Calculated results with some random noise added

formula & symmetry & system & theory & remark & result \\
\hline
monoclinic HfO2 & P21/c & Ta_Hf-Y_Hf pair & approximate HSE06 & - & charge-conserving binding energy for Ta_Hf(0) + Y_Hf(-1) → Ta_Hf–Y_Hf(-1) 0.02 eV \\
zinc-blende ZnTe & - & complex of a missing Zn atom and a H interstitial & approximate HSE06 & - & binding energy (positive if they attract) (between neutral defects) 2.66 eV \\
cubic diamond (C) & - & Mg on C's site next to Si on C's site & approximate HSE06 & - & binding energy associated with Mg_C(-2) + Si_C(0) → Mg_C–Si_C(-2) -1.43 eV \\
α-Al2O3 & - & complex of Ga replacing an Al atom and substitutional Hf on the Al sublattice & approximate HSE06 & - & defect-pair binding energy for Ga_Al(0) + Hf_Al(+1) → Ga_Al–Hf_Al(+1) 0.13 eV \\
rhombohedral LaAlO3 & - & Ca_La-F_O pair & approximate HSE06 & - & binding energy (positive if they attract) (Fermi level at mid-gap) 0.29 eV \\
4H-SiC & - & one B atom in place of a host Si atom directly beside Be occupying one Si site & approximate HSE06 & - & binding energy for B_Si(-1) + Be_Si(0) → B_Si–Be_Si(-1) 1.28 eV \\
zinc-blende GaAs & F-43m & lithium interstitial beside zinc substituting for gallium & approximate HSE06 & - & binding energy (positive if they attract) (Zn_Ga(-1) + Li_i(+1) → Zn_Ga–Li_i(0)) 0.27 eV \\
alpha-GaN & - & Al on Ga's site next to Fe on Ga's site & approximate HSE06 & - & binding energy (positive if they attract) (Al_Ga(0) + Fe_Ga(-1) → Al_Ga–Fe_Ga(-1)) 0.02 eV \\
zircon-type ZrSiO4 & - & F on O's site next to interstitial H & approximate HSE06 & - & binding energy (positive if they attract) (Fermi level at mid-gap) -0.14 eV \\
h-BN & - & C on B's site next to Mg on B's site & approximate HSE06 & - & complex binding energy for total charge 0 1.94 eV \\
2H-AlN & - & titanium atom occupying an aluminum site next to a Zr_Al substitution & approximate HSE06 & - & binding energy for E_F pinned at the conduction band's bottom 0.96 eV \\
rutile SnO2 & - & Al on Sn's site next to In on Sn's site & approximate HSE06 & - & binding energy of the complex formed via Al_Sn(0) + In_Sn(-1) → Al_Sn–In_Sn(-1) 0.6 eV \\
diamond cubic Si & - & substitutional In on the Si sublattice next to an extra, interstitial Li atom & approximate HSE06 & - & reaction energy gain for In_Si(-1) + Li_i(+1) → In_Si–Li_i(0) 0.71 eV \\
zinc-blende GaP & - & substitutional O on the P site in the first coordination shell of a single Ga vacancy & approximate HSE06 & v_Ga can rearrange into a lower defect & binding energy of the -2 complex 2.1 eV \\
m-ZrO2 & - & Ge on the Zr site beside Al on the Zr site & approximate HSE06 & - & energy lowering upon pairing, Al_Zr(0) + Ge_Zr(0) → Al_Zr–Ge_Zr(0) 0.56 eV \\
2H-WSe2 & - & Nb_W substitution next to the W vacancy & approximate HSE06 & - & binding energy with pair and constituents neutral 0.37 eV \\